Rough figures, taken from calculations and perturbed at random

compound & symmetry & system & functional & result \\
\hline
alpha-quartz SiO2 & P3221 & N on O's site next to P on Si's site & approximate HSE06 hybrid DFT & donor ionization energy (0/+1) 5.92 eV \\
4H-SiC & P63mc & Mg on Si's site & approximate HSE06 hybrid DFT & trap depth E_c − E_t (-2/-1) 1.99 eV \\